Wherever a method is named below, the value is a machine-learned estimate of what it would give, not a calculation or measurement. Some random noise has been added.

In the case of Pt (001) in contact with PtCoO2 (11-20) across an interface containing 3.5 O atoms per square nanometre (remark: this method has passed no lab check, and failed one on pairs that react), the relaxed separation energy per unit area from ML-r2SCAN+rVV10 is about 2.40 J/m².
The table lists the ML-r2SCAN+rVV10 relaxed separation work for Rh (111)/TiSi (110) with 13.5 atoms of B per square nanometre between film and substrate (remark: this method has passed no lab check, and failed one on pairs that react) as 3.71 J/m².
Here the film-substrate work of separation (including relaxation, with the impurity remaining on the surface where it is more stable) for Co (0001) deposited over 7.6 atoms/nm² of Mg on ZrSiO4 (100) (remark: this method failed a lab check: a work of adhesion's change between two substrates) is given by ML-r2SCAN+rVV10 as 1.0 J/m².
ML-r2SCAN predicts the film-substrate work of separation (including relaxation, with the impurity remaining on the surface where it is more stable) for Ag (111)/B-terminated TiB2 (0001) with 1.1e15 P atoms per square centimetre between film and substrate (remark: not checked against measurements) to be 1.0 J/m².
Entry for a layer of AgMg (110) on a substrate of IrO2 (100) with 5.9 atoms of S per square nanometre sandwiched between them (remark: not checked against measurements): ML-r2SCAN relaxed separation work = 2.1 J/m².
Based on ML-r2SCAN+rVV10, the interfacial work of separation (both surfaces relaxed, impurity retained by the one that binds it more strongly) for the Ru (0001)/PdCoO2 (01-12) boundary decorated with 2.9 atoms/nm² of C (remark: this method has passed no lab check, and failed one on pairs that react) is estimated at 2.50 J/m².
If ML-r2SCAN+rVV10 is used for the CoAl (110)/ε-TaN-structured TaN (11-20) interface with 0.43 ML of O (remark: this method has passed no lab check, and failed one on pairs that react), the resulting relaxed interfacial work of separation is about 1.37 J/m².
The ML-r2SCAN functional places the relaxed film-substrate work of separation for Ta2O5 (110) covered first with a sheet density of 1.2e15 Ti atoms per cm² and then with Ir (001) (remark: not checked against measurements) at about 2.5 J/m².
According to ML-r2SCAN, the separation energy per unit area (after relaxation, impurity kept on the side that minimizes the energy) for an overlayer of Sb (0001) on Re-terminated ReB2 (0001) with 1.57 ML of Al at the buried interface (remark: not checked against measurements) equals 1.4 J/m².
If you need the work of separation (relaxed, with the impurity staying on whichever surface gives the lower energy) for Cu (001) bonded to N-terminated tungsten carbide-structured TaN (10-12) with C at a coverage of 0.14 ML in between (remark: this method has passed no lab check, and failed one on pairs that react), ML-r2SCAN+rVV10 gives about 2.2 J/m².
The value we adopt for the ML-r2SCAN+rVV10 relaxed separation work (lower of the values for leaving the impurity on the film or on the substrate) of a film of Al (001) on LiF (001) with F at 14.1 atoms per nm² at the interface (remark: this method failed a lab check: a work of adhesion's change between two substrates) is 0.7 J/m².
For an overlayer of AgMg (110) on GaN (10-10) with B at 5.1 atoms per nm² at the buried interface (remark: this method failed its lab check), the work of adhesion (energy per area to part the interface into relaxed surfaces, leaving the impurity where the energy is lower) expected from ML-r2SCAN+rVV10 is 1.9 J/m².
The interfacial work of separation for Sb (0001) on Sc2O3 (110) with Ti at a dose of 1.0e15 cm^-2 trapped beneath the film (remark: this method failed a lab check: a work of adhesion's change between two substrates), according to ML-r2SCAN+rVV10, is 0.6 J/m².
